Machine-learning estimates, not calculations

With ML-estimated HSE06, we obtain for B migration by the interstitial mechanism in SiO2 (P3221) (α-quartz, charge +1) a diffusion barrier of 1.71 eV.

With surrogate r2SCAN, we obtain for I on O moving with a neighbouring V_O carrying total charge +3 in monoclinic ZrO2 a migration barrier of 2.48 eV.

With estimated HSE06, we obtain for the 1NN complex of the K interstitial with the O_As substitutional defect in zinc-blende GaAs a reaction energy gain for O_As(+1) + K_i(+1) → O_As–K_i(+2) of -0.03 eV.

With ML-predicted HSE06, we obtain for Pt in interstitial configuration carrying total charge 0 in Cu2O (cuprite) a migration barrier of 0.86 eV.

With ML-predicted HSE06, we obtain for an extra, interstitial C atom beside a N vacancy in wurtzite AlN a binding energy (positive if they attract) (between neutral defects) of 3.65 eV.

With surrogate r2SCAN, we obtain for Ni(B) diffusing via V(B), q = 0 in BAs (zinc-blende) a rate-limiting migration barrier of 3.38 eV.

Calculations on a complex of a carbon atom occupying a zirconium site and rhenium in place of one hafnium atom in Hf0.5Zr0.5O2 in hafnia's polar orthorhombic form, with Hf and Zr in alternate (001) planes with ML-predicted HSE06 (remark: shallow levels aren't counted) yield a 0/-1 thermodynamic level (from VBM) of 4.1 eV.

Calculations on the Sn_C-Ti_Si pair in 4H-SiC (P63mc) with ML-predicted HSE06 yield a binding energy of the pair in charge state -1 of 0.59 eV.

With surrogate HSE06, we obtain for a complex of sulfur in place of one carbon atom and selenium in place of one carbon atom in diamond a binding energy for S_C(-1) + Se_C(0) → S_C–Se_C(-1) of 3.16 eV.

Calculations on a complex of a Be_Hf substitution and a H_i interstitial in monoclinic HfO2 (P21/c) with ML-estimated HSE06 (remark: shallow levels aren't counted) yield a thermodynamic charge transition level (-1/-3) from the valence band of 4.82 eV.

Calculations on the Re-on-La substitution next to the Mo-on-La substitution in hexagonal La2O3 (P-3m1) with ML-HSE06 (remark: shallow levels aren't counted) yield a 0/-1 thermodynamic level (from VBM) of 4.15 eV.

With surrogate HSE06, we obtain for the first-neighbour pair formed by a single Te atom replacing Si and the Ag-on-Si substitution in silicon a binding energy (positive if they attract) (Ag_Si(0) + Te_Si(+1) → Ag_Si–Te_Si(+1)) of 1.68 eV.

Calculations on interstitial Hf carrying total charge +1 in SnO (tetragonal) with ML-estimated r2SCAN yield an activation energy for migration of 1.18 eV.

With surrogate HSE06, we obtain for In at an Al site paired with P at a La site in rhombohedral LaAlO3 (remark: shallow levels aren't counted) a E(-2/-3) − E_VBM of 4.91 eV.

With ML-HSE06, we obtain for Hf on Zn's site next to interstitial Zn in wurtzite ZnO a neutral complex dissociation energy of -0.7 eV.

Calculations on the Ge-on-Be substitution in the first coordination shell of one O atom in an interstitial position in wurtzite BeO (P63mc) with surrogate HSE06 (remark: shallow levels aren't counted) yield a ε(0/-2) − E_V of 6.41 eV.

With ML-predicted HSE06, we obtain for the Cl_S-Na_i complex in bulk 2H-MoS2 a binding energy (positive if they attract) (Cl_S(0) + Na_i(+1) + e⁻ → Cl_S–Na_i(0)) of 0.08 eV.

Calculations on the 1NN complex of substitutional W on the Ga site with the C interstitial in beta-Ga2O3 (C2/m) with ML-HSE06 yield a binding energy (attraction positive) for W_Ga(+1) + C_i(0) → W_Ga–C_i(+1) of 0.74 eV.

With estimated r2SCAN, we obtain for yttrium hopping via vacancies in Au (Fm-3m) (fcc, on Au's site, paired with a vacancy of Au) a migration barrier of 1.49 eV.

With estimated HSE06, we obtain for carbon substituting for aluminum next to iron replacing an aluminum atom in α-Al2O3 (remark: shallow levels aren't counted) a +1/0 level, VBM-referenced of 3.5 eV.

Calculations on Na at a Ge site next to a P atom occupying a Ge site in quartz-type GeO2 with estimated HSE06 yield a complex binding energy for total charge +2 of 0.55 eV.

With ML-estimated HSE06, we obtain for the nearest-neighbour pair of a single Na interstitial and a single Be atom replacing Si in beta-Si3N4 a binding energy (positive if they attract) (Fermi level at the conduction band's bottom) of 0.13 eV.

With ML-estimated HSE06, we obtain for Sb on Al's site next to Ti on Al's site in zinc-blende AlAs (F-43m) a binding energy, neutral complex from neutral partners of 0.26 eV.

With surrogate HSE06, we obtain for a complex of Sn on the Ca site and a Mn interstitial in cubic CaF2 a binding energy (attraction positive) for Sn_Ca(0) + Mn_i(0) → Sn_Ca–Mn_i(0) of 1 eV.

Calculations on an extra Fe atom between lattice sites directly beside one Li atom in an interstitial position in alpha-GaN with surrogate HSE06 yield a binding energy for Fe_i(+2) + Li_i(+1) → Fe_i–Li_i(+3) of -0.67 eV.

Calculations on C on Si's site next to Cl on N's site in sinoite (Si2N2O) with ML-estimated HSE06 (remark: shallow levels aren't counted) yield a 0/-1 thermodynamic level below the CBM of 1.27 eV.

With estimated r2SCAN, we obtain for S_i with charge 0 in bulk 2H-WSe2 a migration enthalpy of 1.09 eV.

Calculations on Cl(O) diffusing via V(O) [+1] in TiO2 (I41/amd) (anatase) with surrogate HSE06 yield an energy barrier for diffusion (excluding formation) of 2.87 eV.

Calculations on the P_Ta-V_Ta pair in TaN (WC-type) with ML-predicted r2SCAN yield a migration barrier of 3.78 eV.

Calculations on Ca on Ga's site next to Ca on In's site in InGaZnO4 (P2/m) (an ordered alloy) with surrogate HSE06 yield a binding energy with the Fermi level at mid-gap of -0.36 eV.

Calculations on a N_O substitution beside a Mn_Ti substitution in tetragonal SrTiO3 (I4/mcm) with surrogate HSE06 yield a binding energy of the +2 complex of 0.63 eV.

With ML-predicted r2SCAN, we obtain for the interstitial Ru atom, q = 0 in LiTaO3 (rhombohedral) a migration enthalpy of 1.19 eV.